All results below come from a machine-learned surrogate that estimates what the named method would give; none is a calculation or measurement. Some random noise has been added.

Applied to Cl on Ge's site next to Si on Ge's site in diamond-cubic Ge (Fd-3m), estimated hybrid DFT (HSE06) gives the Eb (neutral defects, isolated defects minus complex) as about 0.1 eV.
For interstitial vanadium bound to a vacancy whose nearest neighbours include three Mg in germanium, we find the estimated hybrid DFT (HSE06) sequential binding energy (energy with which the preformed neutral cluster holds one further neutral interstitial) to be 2.3 eV.
With estimated hybrid DFT (HSE06), the binding energy of the added interstitial for one Ag atom in an interstitial position added to the PV complex in α-germanium (remark: all defects neutral) is 3.9 eV.
Within the estimated hybrid DFT (HSE06) approximation, the interstitial binding energy (relative to the existing neutral cluster and a distant neutral interstitial, positive if bound) for Si containing a single vanadium interstitial attached to a vacant site bordered by two Se in substitutional positions takes the value 1.59 eV.
For B on Ge's site next to Ba on Ge's site in diamond-cubic Ge (Fd-3m), we find the estimated hybrid DFT (HSE06) pair binding energy (energy cost of separating the pair) for neutral pair from neutral constituents to be about 1.0 eV.
Turning to the Ru-Y pair (Ru_{Ge}–Y_{Si}) in zinc blende SiGe (long-range-ordered alloy), the estimated hybrid DFT (HSE06) binding energy (positive if they attract) (between neutral defects) amounts to about 1.62 eV.
For the cluster binding energy (isolated neutral vacancy and dopants minus the neutral cluster) of a vacancy decorated with two C and two N on adjacent substitutional sites in α-Ge, estimated hybrid DFT (HSE06) yields 4.0 eV.
Estimated hybrid DFT (HSE06) | Li on Si's site next to interstitial Fe in diamond cubic Si (Fd-3m) | binding energy (positive if they attract) (between neutral defects) | 2.3 eV
Using estimated hybrid DFT (HSE06), we find that the binding energy (energy cost of separating the pair) for neutral defects for the magnesium-tungsten pair (Mg_Ge–W_i) in diamond-cubic Ge is 2.3 eV.
For the pair binding energy for neutral defects (energy cost of separating the pair) of the magnesium–tantalum complex (Mg_Ge–Ta_Ge) in germanium, estimated hybrid DFT (HSE06) yields about 2.0 eV.
In estimated hybrid DFT (HSE06), the binding energy (positive if they attract) (between neutral defects) associated with Cd on Ge's site next to interstitial Zn in zinc-blende SiGe (F-43m, an ordered alloy) is 2.0 eV.
